Every entry in this file is a machine-learned estimate of what the listed functional would return, not a calculated or measured result. Some random noise has been added.

The table lists the ML-predicted HSE06 neutral complex binding energy for a complex of the Bi-on-C substitution and Be on the Si sublattice at nearest-neighbour separation in SiC (P63mc) as 4.5 eV.
Note that the ML-predicted HSE06 pair binding energy (energy of the isolated neutral defects minus that of the neutral pair) for a single Zr atom replacing Ca directly beside a single F vacancy in CaF2 is -0.99 eV.
We consider the nearest-neighbour pair of As on the N sublattice and one Si atom in place of a host Ga atom in wurtzite GaN, for which the ML-predicted HSE06 pair stabilization energy (energy saved by combining two neutral defects into a neutral complex) is 0.68 eV.
For the defect binding energy (pair and separate parts all uncharged, positive means bound) for the nearest-neighbour pair of the Ta_i defect and Ca substituting for Ga in InGaAs2 (P-4m2), the ML-predicted HSE06 value is about 1.60 eV.
For an interstitial Al atom and one Nb atom in an interstitial position side by side in In0.5Ga0.5As, with In and Ga in alternate (001) planes (the real alloy is mostly random) (remark: all defects neutral), the defect-pair binding energy at the ML-predicted HSE06 level of theory is 0.92 eV.
The entry for the first-neighbour pair formed by the V_Te defect and interstitial Cr in ZnTe (F-43m) records the ML-predicted HSE06 defect binding energy (pair and separate parts all uncharged, positive means bound) as 1.4 eV.
For a single Sb atom replacing O directly beside a single Sn atom replacing Zr in monoclinic ZrO2, the neutral-pair binding energy expected from ML-predicted HSE06 is 0.26 eV.
Within the ML-predicted HSE06 approximation, the binding energy (separated minus paired, all defects neutral) for a pair of adjacent defects in LaAlO3 (R-3c) comprising Re substituting for Al and one O atom in an interstitial position takes the value about 2.3 eV.
